Approximate values: calculated results with some random noise added.

Turning to Na_i migration in YOF (yttrium oxide fluoride) (R-3m, rhombohedral, 1+ charge state), the approximate HSE barrier to migration along the (0 0 1) plane amounts to about 2.97 eV.
Approximate r²SCAN puts the barrier to migration along the (0 1 0) plane for H_i migration in ordered Hf0.5Zr0.5O2 (Pc, ordered ferroelectric, 1+ charge state) at about 0.7 eV.
Next is Ga_i migration in InP (indium monophosphide) (F-43m, zinc-blende, 3+ charge state), where approximate r²SCAN puts the 3D migration barrier at 1.2 eV.
Here the 3D migration barrier for Zn-vacancy-assisted migration of Zn-site Cu in ZnSe (zinc monoselenide) (F-43m, zinc-blende, 2- charge state, unpaired electrons: 1) is given by approximate r²SCAN as about 1.41 eV.
